| Compound | Symmetry | System | Method | Formation energy of a close antisite pair [eV] |
|---|---|---|---|---|
| ordered Al0.8Ga0.2 | P4/nbm | Ga/Al site exchange, charge: 0 | ML-DFT (r2SCAN) | 0.06 |
| Zr2GaCo | P63/mmc | Ga/Zr site exchange, charge: 0 | ML-DFT (r2SCAN) | 1.87 |
| ordered TiSn1.5Si0.5 | Pmma | Sn/Si site exchange, charge: 0 | ML-DFT (r2SCAN) | 0.02 |
| Hf2NpSiPoC | P63/mmc | Hf and Po on each other's sites, charge: 0 | ML-DFT (r2SCAN) | 4.89 |